crystal & symmetry & system & method & remark & transition level ε(0/−) measured from the VBM [eV] \\
\hline
ruthenium tetraphosphide & No. 2 & substitutional C impurity at the P site & ML-r²SCAN with HSE06 band edges & further charges may be stable & 0.44 \\
GaInP2 & No. 115 & substitutional C impurity at the P site & ML-HSE06 hybrid DFT & further charges may be stable & 0.03 \\
Sb3AsS6 & P-1 & S on As's site & ML-HSE06 hybrid DFT & further charges may be stable & 0.82 \\
I6Li2O18Pt & No. 143 & substitutional Zn impurity at the Li site & ML-DD-RSH-CAM & further charges may be stable & 3.49 \\